Formula	Symmetry	Method	Result
MgHf2Ir2	Immm	ML-r2SCAN	colour CIELAB (L*) 72.2
Zr2TaBi3	I4/mmm	ML-r²SCAN+rVV10	interband ε2 (1.5 eV) 24.3
Bi6Cs15Ge4Y5	C2/m, #12	ML-r²SCAN shifted to the HSE06 gap	onset of direct absorption at 10 per μm 1.52 eV
As7ClSr2	P213, #198	ML-r2SCAN	vibrational free energy (200 K) -8.5 meV/atom
YRh2	I41/amd	ML-r2SCAN	reflectance (633 nm) 63.9 %
Nb3V2Si6	Cmmm	ML-r2SCAN	elastic constant (C44) 129.3 GPa
AlCaNi2Ru	P4/mmm, #123	ML-r2SCAN	interband ε2 (2 eV) 18.4
P-3m1 BaMg2P2(0001) on Fm-3m SrO(100), fit 2	-	ML-r²SCAN+rVV10	interface dipole 1.79 eV